Values estimated by a neural network for real and hypothetical materials.

With ML-r²SCAN, we obtain for Mg2FeIrP2 (space group No. 156) a predicted band gap of 0.00 eV. Calculations on Li3KU2Te6 (space group Cc) with ML-r²SCAN+rVV10 yield a predicted band gap of 0.35 eV. With ML-r²SCAN, we obtain for HfZrZn2 (space group Fm-3m) a predicted band gap of 0.00 eV. Calculations on SrZnIn3 (space group Cmcm) with ML-r²SCAN yield a predicted band gap of 0.00 eV. Calculations on Ti5Mn3Fe3Sn2O24 (space group P31m) with ML-r²SCAN+U yield a predicted band gap of 1.59 eV. Calculations on ThCo5 (space group No. 191) with ML-r²SCAN yield a predicted band gap of 0.00 eV. With ML-GGA-PBEsol, we obtain for Zr2Ta2C2GaP (space group No. 187) a predicted band gap of 0.00 eV. With ML-r²SCAN+rVV10, we obtain for GeTeSe (space group No. 2) a predicted band gap of 0.54 eV.